ML-DFT (r2SCAN) predicts that Pd12Cu3Ag (space group P4/mmm) has a Drude plasma energy (maximum over directions) of 6.01 eV.

ML-DFT (r2SCAN) gives CaRhP2 (space group I4/mmm) a Drude plasma energy (maximum over directions) of 5.18 eV.

ML-DFT (r2SCAN) predicts that Y17Zn12Ag2Rh3 (space group Pmm2) has a Drude plasma energy (maximum over directions) of 3.26 eV.

ML-DFT (r2SCAN) gives Ca3La3Mn2In6Ag4 (space group P4/m) a Drude plasma energy (maximum over directions) of 2.71 eV.

ML-DFT (r2SCAN) predicts that Y2Ru3Se (space group R-3m) has a Drude plasma energy (maximum over directions) of 3.56 eV.

ML-r²SCAN+rVV10 gives La4Au3Sb8 (space group P-4m2) a Drude plasma energy (maximum over directions) of 4.91 eV.

ML-DFT (r2SCAN) predicts that V3PdPt2In2Al (space group Amm2) has a Drude plasma energy (maximum over directions) of 2.72 eV.

ML-DFT (r2SCAN) predicts that Zr4SiCu (space group I422) has a Drude plasma energy (maximum over directions) of 3.45 eV.

ML-r²SCAN+rVV10 gives Ba4AgBi8 (space group Pmm2) a Drude plasma energy (maximum over directions) of 4.89 eV.

ML-DFT (r2SCAN) gives Ta3W5 (space group R-3m) a Drude plasma energy (maximum over directions) of 6.47 eV.

ML-DFT (r2SCAN) gives Al2CuSnPt2 (space group Immm) a Drude plasma energy (maximum over directions) of 6.94 eV.

ML-DFT (r2SCAN) predicts that Y3Ge7 (space group Cmmm) has a Drude plasma energy (maximum over directions) of 5.14 eV.

ML-DFT (r2SCAN) gives Ca2Ag3RhSn4 (space group P-4m2) a Drude plasma energy (maximum over directions) of 5.67 eV.

ML-DFT (r2SCAN) predicts that NdCo5P3 (space group Pnma) has a Drude plasma energy (maximum over directions) of 2.18 eV.

ML-DFT (r2SCAN) gives La4Mg2Si3Ni8Ge3 (space group P-4m2) a Drude plasma energy (maximum over directions) of 3.99 eV.

ML-DFT (r2SCAN) predicts that Co5NiPd6 (space group Immm) has a Drude plasma energy (maximum over directions) of 6.04 eV.

ML-DFT (r2SCAN) predicts that Sr8Al6Zn17Ag (space group Amm2) has a Drude plasma energy (maximum over directions) of 3.36 eV.

ML-r²SCAN+rVV10 predicts that La3Bi2Sb (space group Immm) has a Drude plasma energy (maximum over directions) of 1.09 eV.

ML-DFT (r2SCAN) gives Sr3Cu2Ge4 (space group C2/m) a Drude plasma energy (maximum over directions) of 3.89 eV.

ML-DFT (r2SCAN) gives SrZr3Sc2Ga7 (space group P-3) a Drude plasma energy (maximum over directions) of 2.97 eV.

ML-r²SCAN+U+rVV10 gives MnVCl6 (space group C2/m) a Drude plasma energy (maximum over directions) of 1.26 eV.

ML-DFT (r2SCAN) predicts that La8Ru2In (space group C2/m) has a Drude plasma energy (maximum over directions) of 2.44 eV.

ML-DFT (r2SCAN) gives Ba2InGa2 (space group C2/c) a Drude plasma energy (maximum over directions) of 2.92 eV.

ML-r²SCAN+rVV10 gives TaP2 (space group C2/m) a Drude plasma energy (maximum over directions) of 1.56 eV.